# Estimates from a network trained on simulations for known or invented materials

Calculations on SbAsS3 [Cmc21] with ML-DFT (r2SCAN) yield a max. shear d coefficient of 91 pC/N.